Machine-learning estimates for materials that may not exist (not first-principles results):

compound  space group  functional  result
Ga3Ag4BSe6S2  P21/c, no. 14  ML-DFT-r2SCAN  electronic dielectric permittivity εel (r2SCAN meta-GGA) 6.99
SnCr2O4  I41/amd, no. 141  ML-r2SCAN+U and HSE06  ε∞ 4.98
CaTa2O6 (calcium metatantalate)  P-31m, no. 162  ML-DFT-r2SCAN  electronic dielectric permittivity εel (r2SCAN meta-GGA) 3.92
Na4Ca6TaAs3O18  P21, no. 4  ML-r2SCAN+U and HSE06  ε∞ 3.00
AgCrTiS4  Cm, no. 8  ML-DFT-HSE06  ε∞ 10.8
MgCaGa4O8  Imm2, no. 44  ML-DFT-HSE06  ε∞ 3.18
InGaAg2S2O2  C2/c, no. 15  ML-DFT-r2SCAN  ε∞ 6.11
MnCrHfO7  R-3  ML-DFT-HSE06  ε∞ 4.40